Estimated by a model fitted to DFT

Q: What does estimated HSE06 hybrid DFT give for a pair made of an interstitial Cr atom and an O interstitial in monoclinic zirconia [P21/c, #14] (remark: shallow levels aren't counted)?
A: The trap level Et − Ev (+/0) is 2.33 eV.

Task: estimate the estimated HSE06 hybrid DFT result for a pair made of an interstitial Cr atom and an interstitial H atom in silicon (remark: shallow levels aren't counted).
Answer: trap level Et − Ev (+/0) 0.24 eV

Task: estimate the ML-predicted HSE06 hybrid DFT result for a pair made of a substitutional Hf impurity at the La site and a substitutional Ti impurity at the La site in hexagonal lanthanum oxide (remark: shallow levels aren't counted).
Answer: acceptor ionization energy (0/-) 4.9 eV

Task: estimate the ML-HSE06 hybrid DFT result for a pair made of a substitutional Ga impurity at the Zr site and an O interstitial in HZO [Pc, #7] (ordered alloy) (remark: shallow levels aren't counted).
Answer: trap level Et − Ev (-/3-) 2.46 eV

Q: What does ML-predicted HSE06 hybrid DFT give for Sn on C's site next to interstitial Na in C [Fd-3m] (remark: shallow levels aren't counted)?
A: The trap level Et − Ev (+/-) is 5.09 eV.

Task: estimate the ML-estimated HSE06 hybrid DFT result for a pair made of a substitutional Sn impurity at the Si site and an interstitial C atom in β-silicon nitride [P63/m, #176] (remark: shallow levels aren't counted).
Answer: trap level Et − Ev (2-/3-) 5.67 eV

Task: estimate the ML-HSE06 hybrid DFT result for a pair made of a vacant N site and an interstitial F atom in h-boron nitride (remark: shallow levels aren't counted).
Answer: acceptor ionization energy (0/-) 4.91 eV

Q: What does ML-predicted HSE06 hybrid DFT give for a pair made of a substitutional B impurity at the Si site and an interstitial Cl atom in 4H-silicon carbide (remark: shallow levels aren't counted)?
A: The trap level Et − Ev (+/0) is 0.03 eV.

Q: What does ML-estimated HSE06 hybrid DFT give for As on O's site next to interstitial N in Cu2O [Pn-3m] (remark: shallow levels aren't counted)?
A: The trap level Et − Ev (-/2-) is 1.99 eV.

Task: estimate the ML-predicted HSE06 hybrid DFT result for a pair made of antisite N on the O sublattice and a substitutional Zn impurity at the Si site in sinoite (disilicon dinitride oxide) (remark: shallow levels aren't counted).
Answer: trap level Et − Ev (2-/3-) 4.05 eV

Task: estimate the surrogate HSE06 hybrid DFT result for a pair made of a substitutional P impurity at the O site and a vacant O site in baddeleyite-type hafnium oxide (remark: shallow levels aren't counted).
Answer: trap level Et − Ev (+/0) 4.34 eV

Task: estimate the ML-HSE06 hybrid DFT result for a pair made of a substitutional C impurity at the Zn site and a vacant Zn site in zinc-blende ZnS (remark: shallow levels aren't counted).
Answer: trap level Et − Ev (0/2-) 2.48 eV

Task: estimate the estimated HSE06 hybrid DFT result for a pair made of a substitutional Si impurity at the O site and a substitutional Si impurity at the Ti site in anatase titanium dioxide (remark: shallow levels aren't counted).
Answer: trap level Et − Ev (4+/2+) 2.96 eV

Q: What does surrogate HSE06 hybrid DFT give for a pair made of a substitutional Ag impurity at the In site and a substitutional Al impurity at the In site in IGZO [P2/m, #10] (ordered alloy) (remark: shallow levels aren't counted)?
A: The acceptor ionization energy (0/-) is 0.83 eV.

Q: What does ML-HSE06 hybrid DFT give for a pair made of a substitutional C impurity at the O site and a substitutional Sc impurity at the Si site in alpha-quartz silica [P3221, #154] (remark: shallow levels aren't counted)?
A: The trap level Et − Ev (+/0) is 3.92 eV.

Task: estimate the surrogate HSE06 hybrid DFT result for a pair made of a substitutional Ag impurity at the Sc site and a substitutional Ta impurity at the Sc site in bixbyite scandium oxide (remark: shallow levels aren't counted).
Answer: trap level Et − Ev (2+/+) 0.92 eV